# Values estimated by a neural network for materials that may not exist (not calculations)

ML-DFT (r2SCAN) predicts that the (3 0 1) surface of Rh4Zr3CdO12 (#204) has a specific surface energy of 1.53 J m⁻². ML-HSE06 + SOC gives the junction between In0.5Al0.25Ga0.25As and GaSb0.5625As0.4375, (001) orientation, at the in-plane lattice constant of In0.375Al0.625P (remark: this method failed a lab check) a conduction band offset Ec(GaAs0.4375Sb0.5625) − Ec(In0.5Al0.25Ga0.25As) of 0.31 eV. ML-DFT (r2SCAN) predicts that the (0 0 1) surface of Ti8ON2 (#12) has an E_vac − EF of 4.09 eV. ML-hybrid DFT (HSE06) predicts that the (0 0 1) surface of Al10Si2O19 (#6) (from the bulk band edges) has a VBM depth below vacuum of 9.28 eV. ML-DFT (r2SCAN) gives Sn5InCa2 (#12) a shear modulus of 12.9 GPa. ML-r2SCAN+rVV10 gives amorphous Hf59Al32Ta9 oxide (remark: a learned potential made the glass) a density ρ of 7.81 g/cm3. ML-r2SCAN+rVV10 predicts that amorphous Al78H22 at 2.272 g/cm³ (remark: a learned potential made the glass) has a formation energy of 0.09 eV per atom. ML-r2SCAN+rVV10 gives the (0 1 0) surface of BeHgSe2 (#29) a VBM depth below vacuum of 5.91 eV.